monoclinic ReTi₃O₈ [P2/m] was studied in ML-r²SCAN, where its predicted band gap equals 0.18 eV.
Within ML-r²SCAN, orthorhombic Fe₂Hf₄C₅ [Ibam] is found to have a predicted band gap of 0.00 eV.
orthorhombic In₅Ir₃La₂ [Cmc2₁] was studied in ML-r²SCAN, where its predicted band gap equals 0.00 eV.
Within ML-r²SCAN+U, rhombohedral RhSc₂FeCu₂O₇ [R3m] is found to have a predicted band gap of 1.03 eV.